# Machine-learning estimates for possibly hypothetical materials

When ScGaAuGe (#47) is calculated with ML-HSE06, the predicted band gap is 0.00 eV.
When ScAlN2(110) (Pmc21) [wurtzite (10-10)]/Mg3Nb6O11(0001) (P-3m1) is calculated with ML-r2SCAN+rVV10 with HSE06 band edges, the valence offset (film less substrate) is -1.79 eV.
We ran ML-r2SCAN+rVV10 with HSE06 band edges on Fm-3m Al(111) on Pmn21 Te2SO7(010) (remark: this method failed a lab check) and found that its electron barrier is 1.25 eV.
When lanthanum yttriate (LaYO3) (#62) is calculated with ML-r2SCAN (remark: without LO-TO splitting), the top optical phonon is 620 cm-1.
When RbBaCdAlS4 (#7) is calculated with ML-r2SCAN, the electronic permittivity by r2SCAN is 4.24.
When the (100) facet of La16O7SF32 (#1) is calculated with ML-r2SCAN+rVV10, the surface energy is 0.74 J/m2.
When ScMoO3 (R3c) is calculated with ML-r2SCAN+U, the mean electron mass is 3.6 m_e.
We ran ML-r2SCAN+rVV10 on the W(110)/orthorhombic perovskite-structured LaScO3(100) interface (remark: this method failed a lab check) and found that its work of separation is 2.02 J/m².
When Rb4Zr3Te16 (#15) is calculated with ML-r2SCAN+rVV10, the predicted band gap is 0.96 eV.
We ran ML-r2SCAN on the (210) facet of LiZrNiIn (#216) and found that its surface energy is 1.78 J/m2.
We ran ML-r2SCAN+rVV10 on the (001) facet of Ba4Sr6Sn15Te18S12 (#111) and found that its work function is 4.94 eV.
When K2Te(110) (Fm-3m)/CdS(0001)B (P63mc), lattice match 2 is calculated with ML-r2SCAN+rVV10 with HSE06 band edges, the valence offset (film less substrate) is 0.65 eV.
When the (310) facet of Dy2Ir2Ga (#127) is calculated with ML-r2SCAN, the work function is 3.56 eV.
When Mg2Pd8As (#123) is calculated with ML-r2SCAN, the bulk modulus is 146 GPa.
We ran ML-r2SCAN on Si4NiPd3Rh4 (#221) and found that its mean linear thermal expansion at 300 K is 10.3 ppm/K.
We ran ML-PBEsol on Sr2CoPdN (#123) and found that its phonon-limited resistivity at 300 K is 22.7 μΩ cm.
We ran ML-r2SCAN+rVV10 on Ba2Hf3S8 (C2/m) (at 300 K) and found that its isotopically pure lattice thermal conductivity is 2.64 W/(m K).
We ran ML-r2SCAN on Ir2CoAl (#123) and found that its predicted band gap is 0.00 eV.
When amorphous B55Ti17N16Mg12 is calculated with ML-r2SCAN (remark: a learned potential made the glass), the formation energy is -0.59 eV/atom.
When a-Y0.62Al0.38O1.206N0.196 is calculated with ML-r2SCAN (remark: a learned potential made the glass), the formation energy is -3.14 eV/atom.
When La2PtZn (#11) is calculated with ML-r2SCAN, the phonon-limited resistivity at 300 K is 76 μΩ cm.
When WNi12Ga3 (P4/mmm) is calculated with ML-r2SCAN, the energy of formation is -0.23 eV/atom.
We ran ML-r2SCAN+rVV10 with HSE06 band edges on an interstitial H atom in germanium(IV) sulfide (GeS2) (#180) (remark: further charges may be stable) and found that its transition level above valence band (+1/0) is 1.89 eV.
We ran ML-r2SCAN on MnSn2Zn (#194) and found that its predicted band gap is 0.00 eV.
When Pb(100) (Fm-3m) on MoSe2(0001) (P63/mmc) is calculated with ML-r2SCAN+rVV10 with HSE06 band edges (remark: this method failed a lab check), the electron barrier is 0.40 eV.
We ran ML-r2SCAN+rVV10 on the Nb(110)/YB-terminated aluminium diboride-structured YB2(11−21) interface (remark: this method failed a lab check) and found that its work of separation is 3.72 J/m².
We ran ML-r2SCAN on Pt3Ca on top of a-ZrO2, with 7 interfacial O atoms per nm² (remark: a learned potential made the glass) and found that its unrelaxed work of separation is 3.07 J/m².
When the (001) facet of Sc2TiN3 (#129) is calculated with ML-r2SCAN, the work function is 2.14 eV.
We ran ML-r2SCAN on AlHfIr (#129) and found that its bulk modulus is 173 GPa.
We ran ML-HSE06 on RbCd(BrO2)3 (#146) and found that its electronic permittivity is 3.05.
When the (100) facet of cubic GaMo4S8 is calculated with an ML model of the study of adsorption in HSE06+D4 (starting from r2SCAN's structures), the adsorption energy of H by HSE06+D4 is 0.17 eV.
We ran ML-HSE06+SOC on the GaSb0.9375As0.0625–In0.25Al0.75As0.375Sb0.625 heterointerface, (001) orientation, at the in-plane lattice constant of GaAs0.0625Sb0.9375 (remark: this method failed a lab check) and found that its electron barrier from the first layer into the second is 0.40 eV.